Neural-network predictions for materials that may not exist

At the ML-DFT-r2SCAN level, ZnSeO3 (Pnma) shows an electronic contribution to the dielectric constant from r2SCAN of 4.17.
According to ML-DFT-r2SCAN, LaDyO2(CN2) (P3m1, #156) has an optical permittivity ε_opt of 3.93.
According to ML-r2SCAN+U and HSE06, Ag2VF6 (P2_1/c, #14) has an optical permittivity ε_opt of 2.70.
At the ML-HSE06, on the structure from r2SCAN level, Cs2AgInF6 (Fm-3m, #225) shows an ε∞ (HSE06) of 2.36.
At the ML-DFT-r2SCAN level, AcB3O6 (Ibam) shows an optical permittivity ε_opt of 3.04.
At the ML-DFT-HSE06 level, PbLaV2O3N3 (P1, #1) shows an optical permittivity ε_opt of 7.27.
At the ML-r2SCANh level, Sr2Ge2As3P (C2, #5) shows an optical permittivity ε_opt of 9.4.
According to ML-HSE06+D3, InSeSO2 (P1, #1) has an optical permittivity ε_opt of 4.84.
According to ML-DFT-r2SCAN, Cs2ZrSn7Se14S42O3 (P2_1/c, #14) has an optical permittivity ε_opt of 5.07.
At the ML-DFT-r2SCAN level, RbSc5Se6S2 (C2/c, #15) shows an optical permittivity ε_opt of 6.71.
According to ML-DFT-r2SCAN, Ge7SrTi16O40 (Cccm, #66) has an electronic contribution to the dielectric constant from r2SCAN of 5.24.
At the ML-r2SCAN and r2SCAN+rVV10 level, Y3AlS6 (Cmc2_1, #36) shows an optical permittivity ε_opt of 5.65.
At the ML-DFT-HSE06 level, KBa3POTe (I4mm, #107) shows an optical permittivity ε_opt of 5.35.
According to ML-r2SCAN and r2SCAN+rVV10, radium selenide (Fm-3m, #225) has an optical permittivity ε_opt of 4.68.
At the ML-DFT-HSE06 level, ZnAl2Se3S (P1, #1) shows an optical permittivity ε_opt of 5.30.
According to ML-r2SCANh, Na3Ag2Cu3Hf4O12 (C2/m, #12) has an optical permittivity ε_opt of 4.12.
According to ML-DFT-r2SCAN, K8OBr3Cl3 (R-3m, #166) has an optical permittivity ε_opt of 2.34.
At the ML-r2SCAN and PBEsol+U level, SrCa3Te4 (Pba2, #32) shows an optical permittivity ε_opt of 6.17.
According to ML-DFT-r2SCAN, KSbO2 (C2/c, #15) has an optical permittivity ε_opt of 3.53.
According to ML-r2SCAN and r2SCAN+rVV10, Sc4Te2SeS4 (C2/m, #12) has an optical permittivity ε_opt of 9.1.
According to ML-DFT-r2SCAN, CeOI (P4/nmm, #129) has an electronic contribution to the dielectric constant from r2SCAN of 4.84.
At the ML-DFT-HSE06 level, Na2Ta2Nb2O11 (P-1, #2) shows an optical permittivity ε_opt of 4.17.
According to ML-DFT-HSE06, Ba4Hf3TiO12 (I4mm, #107) has an optical permittivity ε_opt of 4.33.
According to ML-DFT-r2SCAN, LuNbO3 (Pbcm, #57) has an optical permittivity ε_opt of 7.46.
At the ML-DFT-r2SCAN level, Mg5PtV12O36 (C2/m, #12) shows an optical permittivity ε_opt of 5.36.
At the ML-DFT-HSE06 level, Zn2Bi2O5 (P21/m) shows an optical permittivity ε_opt of 4.51.
At the ML-DFT-HSE06 level, Li3Mg2ZnAs3 (P3m1) shows an optical permittivity ε_opt of 8.5.
According to ML-DFT-HSE06, Y5Te2O12 (Pmn21) has an optical permittivity ε_opt of 4.20.
At the ML-DFT-r2SCAN level, Fr4K2Ta3Ag3S12 (Amm2, #38) shows an electronic contribution to the dielectric constant from r2SCAN of 3.82.
At the ML-DFT-HSE06 level, MgZn4S5 (P3m1, #156) shows an optical permittivity ε_opt of 4.83.
At the ML-r2SCAN and r2SCAN+rVV10 level, KInS2 (I4/mcm, #140) shows an optical permittivity ε_opt of 4.54.
According to ML-DFT-HSE06, Na8N2Te (I4_1md, #109) has an optical permittivity ε_opt of 4.68.